Estimated by a model fitted to DFT

* film of fcc Cu(111) on tetragonal La2O2Te(103): estimated r2SCAN+rVV10 (remark: this method failed a lab check: work of separation) ideal work of separation 1.19 J m-2
* film of tetragonal TaP(001) on cubic CuI(100): estimated r2SCAN+rVV10 (remark: this method failed a lab check: work of separation) ideal work of separation 1.97 J m-2
* film of SiO2(001) [P41212] on cubic LiBr(100): estimated r2SCAN+rVV10 ideal work of separation 1.03 J m-2
* P21/c Co2Al9(101) on P63/mmc Ti2GaC(0001): estimated r2SCAN+rVV10 ideal work of separation 4.17 J m-2
* P63/mmc MnAs(10-10) on P63/mmc NbSe2(0001): estimated r2SCAN+rVV10 ideal work of separation 0.46 J m-2
* Fm-3m NaBr(110) on F-43m AlAs(110): estimated r2SCAN+rVV10 ideal work of separation 0.72 J m-2
* C2/m TaSb2(10-1) on R-3c InBO3(10-14): estimated r2SCAN+rVV10 (remark: this method failed a lab check: work of separation) ideal work of separation 0.89 J m-2
* I4/mcm Ta2Ni(110) on Fd-3m LiGa(110): estimated r2SCAN+rVV10 ideal work of separation 3.13 J m-2
* film of cubic LuPd(100) on orthorhombic RuGa2(111): estimated r2SCAN+rVV10 (remark: this method failed a lab check: work of separation) ideal work of separation 3.21 J m-2
* film of cubic YB12(110) on B3 AlSb(110): estimated r2SCAN+rVV10 (remark: this method failed a lab check: work of separation) ideal work of separation 1.74 J m-2
* film of cubic TiRu(110) on cubic ScNiSb(110): estimated r2SCAN+rVV10 (remark: this method failed a lab check: work of separation) ideal work of separation 3.8 J m-2
* film of C49 ZrSi2(010) on face-centered cubic Pt(100): estimated r2SCAN+rVV10 ideal work of separation 5.45 J m-2
* film of rhombohedral Sb2Te3(0001) on rhombohedral Ga2O3(0001): estimated r2SCAN+rVV10 ideal work of separation 0.4 J m-2
* film of cubic MgPd(100) on tetragonal Y2BiO2(101): estimated r2SCAN+rVV10 ideal work of separation 1.64 J m-2
* film of mullite-type Bi2Al4O9(010) on tetragonal BiOBr(001): estimated r2SCAN+rVV10 ideal work of separation 0.18 J m-2
* film of hexagonal BeO(0001)A on high-temperature hexagonal BaAl2O4(0001): estimated r2SCAN+rVV10 ideal work of separation 3.27 J m-2
* film of orthorhombic SrSn(001) on cubic LaPd3(111): estimated r2SCAN+rVV10 ideal work of separation 1.52 J m-2
* film of tetragonal NbAs(101) on cubic ThO2(111): estimated r2SCAN+rVV10 (remark: this method failed a lab check: work of separation) ideal work of separation 1 J m-2
* Pnnm Pd2B(010) on P63/m Nb3Se4(10-10): estimated r2SCAN+rVV10 ideal work of separation 1.46 J m-2
* Ta(110) on Ta2Si(112) (CuAl2 structure): estimated r2SCAN+rVV10 (remark: this method has passed no lab check, and failed one on pairs that react) ideal work of separation 4.68 J m-2
* film of tetragonal FeNi(100) on monoclinic CuAl(001): estimated r2SCAN+rVV10 ideal work of separation 3.76 J m-2
* I41/a CaMoO4(101) on Fd-3m Si(111): estimated r2SCAN+rVV10 ideal work of separation 1.21 J m-2
* RuAl(110) bonded to TiSi2(111) (C49 structure): estimated r2SCAN+rVV10 (remark: this method has passed no lab check, and failed one on pairs that react) ideal work of separation 3.76 J m-2
* Cmme Pb2OClF(010) on Pm-3m SrTiO3(110): estimated r2SCAN+rVV10 ideal work of separation 0.68 J m-2